ML estimates for known or invented materials (not calculations).

Calculations on In₀.₅Ga₀.₅As₀.₈₇₅Sb₀.₁₂₅/Al₀.₄₃₇₅In₀.₅₆₂₅As, (001) orientation, at the in-plane lattice constant of InP with ML-HSE06+SOC (remark: this method failed a lab check) yield a VBO (In₀.₅Ga₀.₅As₀.₈₇₅Sb₀.₁₂₅ − In₀.₅₆₂₅Al₀.₄₃₇₅As) of 0.40 eV.

With ML-r2SCAN+rVV10, we obtain for RuAl(110) deposited on orthorhombic perovskite-structured SrHfO₃(001) (remark: this method failed a lab check) an ideal work of separation of 1.57 J/m^2.